| Crystal | Symmetry | Method | Formation energy per atom [eV per atom] |
|---|---|---|---|
| hexagonal Y9Tl12Co38B2Pt2 | P63mc, hexagonal | ML-DFT-r2SCAN | -0.08 |
| monoclinic IrV2O7 | C2, monoclinic | ML-DFT-r2SCAN | -1.92 |
| hexagonal ReTi4P3 | P63/mmc, hexagonal | ML-DFT-r2SCAN | -1.10 |
| monoclinic TiO2(CO2) | C2, monoclinic | ML-r2SCAN+rVV10 | -2.31 |
| cubic Ca3Sc3Ni10SbAs3 | Fm-3m, cubic | ML-r2SCAN+rVV10 | -0.59 |
| tetragonal LaZr2Co2 | I4/mmm, tetragonal | ML-DFT-r2SCAN | -0.07 |
| triclinic Si16H28N10NiO10 | P-1, triclinic | ML-r2SCAN+rVV10 | -1.08 |
| orthorhombic Co6Re2BF3 | Cmmm, orthorhombic | ML-r2SCAN+rVV10 | -0.63 |